# Values estimated by a neural network for possibly hypothetical materials (not simulated directly)

When Ru and Sc on each other's sites in ScRuP in P-62m (charge: 0) is calculated with ML-r²SCAN, the defect formation energy E$_{form}$ of a closely spaced antisite pair is 3.1 eV.

We ran ML-r²SCAN on Ba and Au on each other's sites in Ba$_3$Sr$_2$Ca$_5$Au$_{10}$ in R$\bar{3}$m (charge: 0) and found that its defect formation energy E$_{form}$ of a closely spaced antisite pair is 2.2 eV.

We ran ML-r2SCAN+rVV10 on Hg and Zn on each other's sites in Hg$_4$ZnSe$_5$ in R3m (charge: 0) and found that its defect formation energy E$_{form}$ of a closely spaced antisite pair is -0.1 eV.

When Ca and Zn on each other's sites in CaZn$_7$O$_8$ in P3m1 (charge: 0) is calculated with ML-r²SCAN, the defect formation energy E$_{form}$ of a closely spaced antisite pair is -0.2 eV.